| Compound | Symmetry | Method | Estimated min. direct gap [eV] |
|---|---|---|---|
| B2CrN4 | Pnma, orthorhombic | ML-HSE06 | 1.97 |
| Cs2NaSbS4 | I-42m, tetragonal | ML-HSE06 | 3.53 |